Within ML-r2SCAN+rVV10 with HSE06 band edges, the orthorhombic YF3(101)/rhombohedral Ba2NF(0001) interface is found to have a band offset VBM(YF3) − VBM(Ba2NF) of -6.87 eV.
the rhombohedral ZnSnF6(01-12)/cubic C(110) interface, fit 3 was studied in ML-r2SCAN+rVV10 with HSE06 band edges, where its band offset VBM(ZnSnF6) − VBM(C) equals -3.79 eV.
Within ML-r2SCAN+rVV10 with HSE06 band edges, the cubic RuSe2(100)/monoclinic Cu2GeS3(010) interface is found to have a band offset VBM(RuSe2) − VBM(Cu2GeS3) of -0.65 eV.
the monoclinic AlNbO4(001)/hexagonal K3P(10-10) interface was studied in ML-r2SCAN+rVV10 with HSE06 band edges, where its band offset VBM(AlNbO4) − VBM(K3P) equals -4.55 eV.
the B1 KF(100)/tetragonal Ca4As2O(001) interface, fit 2 was studied in ML-r2SCAN+rVV10 with HSE06 band edges, where its band offset VBM(KF) − VBM(Ca4As2O) equals -6.22 eV.
the rock-salt NiO(100)/rhombohedral InGaZnO4(11-20) interface was studied in ML-r2SCAN+rVV10 with HSE06 band edges, where its band offset VBM(NiO) − VBM(InGaZnO4) equals 0.74 eV.
Within ML-r2SCAN+rVV10 with HSE06 band edges, Immm Na2PtO2(011) on I-4 Cu2ZnSnS4(001) is found to have a band offset VBM(Na2PtO2) − VBM(Cu2ZnSnS4) of -0.28 eV.
Within ML-r2SCAN+rVV10 with HSE06 band edges, the SiC(110) [F-43m]/cuprite Cu2O(110) interface is found to have a band offset VBM(SiC) − VBM(Cu2O) of -0.19 eV.